Q: What does ML-HSE06 give for Na2FeC2O6 (P2_1/c, no. 14)?
A: The ΔH_f is -1.72 eV/atom.